# Surrogate-model predictions for possibly hypothetical materials

Compound; Symmetry; Theory; Static dielectric constant κ
Nd3NiGaS7; P63; ML-r2SCAN meta-GGA; 16
trigonal Na2UF6; P-3; ML-r2SCAN+U and HSE06; 10
orthorhombic Na3Y(CO3)3; Ama2; ML-r2SCAN meta-GGA; 7
triclinic Cs4Li3HSeS3O16; P-1; ML-r2SCAN meta-GGA; 6.3